| crystal | symmetry | theory | result |
|---|---|---|---|
| (001)-oriented tetragonal Mg5Au4Zn4 surface | I4/m | ML-BEEF-vdW, on RPBE's structures | BEEF-vdW hydrogen adsorption energy E_ads 0.18 eV |
| (100)-oriented cubic Sc7Ge2S6 surface | Fm-3m | an ML model of the study of adsorption in HSE06 (starting from r²SCAN's structures) | hydrogen adsorption energy calculated with the HSE06 hybrid functional 0.15 eV |